tetragonal K$_{2}$MgH$_{4}$ (001)/hexagonal BeO (10$\bar{1}$0) heterostructure; ML-r²SCAN+rVV10 with HSE06 band edges; valence band offset ΔE$_{v}$ (positive if lower in BeO): 2.27 eV
tetragonal Cs$_{3}$F$_{5}$OTi (space group No. 107); ML-HSE06+D3; enthalpy of formation: -3.20 eV atom⁻¹
non-crystalline La$_{0.44}$Al$_{0.4}$Si$_{0.16}$O$_{x}$; ML-HSE06 (remark: a learned potential made the glass); predicted bandgap with tail states: 5.37 eV
rhombohedral Bi$_{2}$S$_{2}$Te (space group No. 160), Li interstitial ($\mathrm{Li_{i}}$); ML-DD-RSH-CAM (remark: further charges may be stable); E(+/0) - E$_{VBM}$: 1.12 eV
Sc6Fe12Cu2GeC2 (space group Cm); ML-r2SCAN; bulk modulus B$_{0}$: 124 GPa
trigonal BaFeMnO$_{6}$ (space group No. 149), 300 K; ML-r²SCAN+U; lattice thermal conductivity without isotope scattering: 4.6 W m-1 K-1
hexagonal SnSe$_{2}$ (tin diselenide) (space group No. 186), As on the Se site ($\mathrm{As_{Se}}$); ML-HSE06 (remark: further charges may be stable); E(+/0) - E$_{VBM}$: 0.59 eV
amorphous Sm0.5Ta0.5O1.71N0.19 on InGaAs2; ML-r²SCAN with hybrid band edges (remark: a learned potential made the glass; this method failed a lab check; 4f levels left out); conduction band offset ΔE$_{c}$ (positive if lower in InGaAs$_{2}$): 2.34 eV
rhombohedral Hf$_{9}$MoO$_{27}$W$_{2}$ (10$\bar{1}$4) (space group No. 166); ML-r2SCAN; surface energy: 1.11 J m⁻²
rhombohedral Co$_{15}$CuS$_{32}$ThZn$_{7}$ (space group No. 160); ML-r2SCAN; enthalpy of formation: -0.68 eV atom⁻¹
cubic Ba$_{3}$Ga$_{2}$Ge$_{3}$O$_{12}$ (space group No. 230); ML-HSE06; predicted VBM–CBM gap: 4.09 eV
rhombohedral Ce$_{3}$LiNa$_{4}$Te$_{11}$Zr$_{2}$ (space group No. 166); ML-HSE06; predicted VBM–CBM gap: 0.72 eV
tetragonal As$_{4}$Cd$_{2}$GeSn (100) (space group No. 82); ML-r²SCAN+rVV10; surface energy: 0.79 J m⁻²
Pt (111)–WSe$_{2}$ monolayer interface; ML-r²SCAN+rVV10 with HSE06 band edges (remark: this method failed a lab check); E$_{c}$ − E$_{F}$ at the interface: 1.17 eV
AlNH$_{3}$F$_{3}$ bilayer; ML-r²SCAN+rVV10 (remark: this method failed a lab check); interfacial work of separation: 0.575 J m⁻²
Ho deposited on AlGaN$_{2}$ (0001); ML-r²SCAN with HSE06 band edges (remark: this method failed a lab check; 4f levels left out); E$_{c}$ − E$_{F}$ at the interface: 1.13 eV
orthorhombic Nb$_{2}$O$_{7}$Si (space group No. 36); ML-r2SCAN; r2SCAN electronic dielectric constant: 4.46
rhombohedral F$_{3}$HgNa (space group No. 148); ML-r2SCAN; enthalpy of formation: -2.14 eV atom⁻¹
triclinic H$_{24}$Li$_{12}$ScY$_{3}$ (space group No. 1); ML-r²SCAN+rVV10; G: 30.7 GPa
amorphous Ga90Zn10 oxide; ML-r²SCAN+rVV10 (remark: a learned potential made the glass); energy of formation: -1.97 eV atom⁻¹
Ag2CaGeSe3S (space group Cm), Mg on Ca's site; ML-r²SCAN+rVV10 with HSE06 band edges (remark: further charges may be stable); acceptor ionization energy (0/-): 1.27 eV
IrTe$_{2}$–PdSe$_{2}$ monolayer interface; ML-r²SCAN+rVV10 with HSE06 band edges (remark: this method failed a lab check); E$_{c}$ − E$_{F}$ at the interface: 1.21 eV
trigonal CF$_{2}$GdLa (space group No. 156); ML-r2SCAN; CBM effective mass: 0.61 m_e
tetragonal As$_{2}$CdLi$_{2}$Mg (space group No. 115), As interstitial ($\mathrm{As_{i}}$); ML-HSE06 (remark: further charges may be stable); E(+/0) - E$_{VBM}$: 0.79 eV
triclinic B$_{6}$BaCa$_{7}$O$_{20}$Yb$_{2}$ (space group No. 2); ML-r2SCAN (remark: without LO-TO splitting); highest-frequency Γ mode without LO–TO splitting: 1370 1/cm
amorphous Zn38Ga32Zr24Sn6 oxide; ML-r²SCAN+rVV10 (remark: a learned potential made the glass); energy of formation: -2.31 eV atom⁻¹
PbTiO3/KNbO3 on Ba0.5Ca0.5TiO3(001); an ML model of a dielectric-dependent hybrid+SOC (remark: this method failed a lab check); valence band offset ΔE$_{v}$ (positive if lower in KNbO$_{3}$): 1.14 eV
Ni2CoScO5 (space group Pna21); ML-r²SCAN+U; enthalpy of formation: -1.91 eV atom⁻¹
rhombohedral Sr$_{3}$(PO$_{4}$)$_{2}$ (strontium phosphate) (space group No. 166); ML-r2SCAN; r2SCAN electronic dielectric constant: 2.96
hexagonal B$_{4}$HfNb (space group No. 191); ML-r2SCAN; predicted VBM–CBM gap: 0.00 eV
amorphous AlGaO3 on monolayer WS2; ML-r²SCAN with hybrid band edges (remark: a learned potential made the glass; this method failed a lab check); conduction band offset ΔE$_{c}$ (positive if lower in WS$_{2}$): 0.57 eV
interface between Nb$_{3}$V and a-HfO$_{2}$; ML-r2SCAN (remark: a learned potential made the glass); ideal work of separation with unrelaxed surfaces: 3.22 J m⁻²